ML-r2SCAN gives a-Al0.51Si0.44Ti0.05O1.745 (remark: a learned potential made the glass) a ΔE_form of -3.02 eV atom⁻¹.
ML-r2SCAN predicts that Mg3Ag2Al [Fd-3m] has an enthalpy of formation of -0.18 eV atom⁻¹.